Machine-learned estimates follow: all values approximate what the named method would give, and none is a calculation or measurement. Some random noise has been added.

Estimated r2SCAN+rVV10 puts the impurity-modified work of separation for Ag(111) in contact with LaInO₃(010) across an interface containing Cr at 10.8 atoms per nm² (remark: this method failed a lab check: a work of adhesion's change between two substrates) at 2.09 J m-2.
The entry for the Ti(0001)/SnO₂(110) boundary decorated with 2.3 atoms of O per square nanometre (remark: not checked against measurements) records the estimated r2SCAN meta-GGA relaxed separation work as about 6.0 J m-2.
The estimated r2SCAN+rVV10 result for the relaxed interfacial work of separation of a layer of Ag(001) on a substrate of Ta-terminated Ta₂AlC(0001) with 12.3 B atoms per square nanometre sandwiched between them (remark: this method has passed no lab check, and failed one on pairs that react) is about 2.8 J m-2.
Our estimated r2SCAN+rVV10 estimate of the work of separation (relaxed separated slabs minus the joined interface, per unit area, with the impurity on its preferred side) for the TiN(001)/VB(101) junction incorporating 1.5 atoms of O per square nanometre (remark: this method has passed no lab check, and failed one on pairs that react) is 3.1 J m-2.
With exchange and correlation described by estimated r2SCAN+rVV10, the relaxed separation work (lower of the values for leaving the impurity on the film or on the substrate) for the RuAl(110)-on-β-gallia-type Al₂O₃(100) interface carrying 9.2 Cl atoms per square nanometre (remark: this method failed a lab check: a work of adhesion's change between two substrates) is 0.3 J m-2.
The interfacial work of separation (both surfaces relaxed, impurity retained by the one that binds it more strongly) that estimated r2SCAN meta-GGA assigns to a layer of Ta(110) on a substrate of BaO-terminated BaTiO₃(001) with N at a dose of 1.1e15 cm^-2 sandwiched between them (remark: not checked against measurements) is about 0.86 J m-2.
Method: estimated r2SCAN+rVV10; property: separation energy per unit area (after relaxation, impurity kept on the side that minimizes the energy); structure: an interface holding 12.0 atoms of P per square nanometre between Pd(111) and Al-terminated LiAlO₂(101) (remark: this method failed a lab check: a work of adhesion's change between two substrates); value: about 0.7 J m-2.
With exchange and correlation described by estimated r2SCAN+rVV10, the work of separation (relaxed, with the impurity staying on whichever surface gives the lower energy) for Ni(001) deposited over 7.4e14 atoms/cm² of O on LiTaO₃(11-20) (remark: this method failed a lab check: a work of adhesion's change between two substrates) is about 1.26 J m-2.
Question: For the Cd(0001)/B-terminated Mo₂B(001) stack with a sheet density of 2.5e14 C atoms per cm² between the layers (remark: not checked against measurements), what is the work of separation (relaxed separated slabs minus the joined interface, per unit area, with the impurity on its preferred side) in estimated r2SCAN meta-GGA? Answer: about 1.3 J m-2.
In the case of the Au(111)/Mo-terminated Mo₃Si(001) junction incorporating 7.0e14 atoms/cm² of Cl (remark: not checked against measurements), the relaxed work of separation (cost per unit area of detaching the film, with the impurity on the more favourable face) from estimated r2SCAN meta-GGA is about 0.1 J m-2.
Estimated r2SCAN+rVV10 | Ga(010) on Y₂O₃(110) with 3.8e14 Mn atoms per square centimetre between them (remark: this method failed a lab check: a work of adhesion's change between two substrates) | relaxed separation energy per unit area | about 1.34 J m-2
In estimated r2SCAN+rVV10, the relaxed work of separation (cost per unit area of detaching the film, with the impurity on the more favourable face) associated with the interface between Fe(110) and PtCoO₂(11-20) containing 7.8 N atoms per square nanometre (remark: this method has passed no lab check, and failed one on pairs that react) is 2.5 J m-2.
